{"formula": "La3RhC4", "sg": "Immm, No. 71", "xc": "ML-DFT-r2SCAN", "resistivity ρ at 300 K [μΩ·cm]": 64}
{"formula": "PrCu4Al8", "sg": "I4/mmm", "xc": "ML-DFT-r2SCAN", "resistivity ρ at 300 K [μΩ·cm]": 14.2}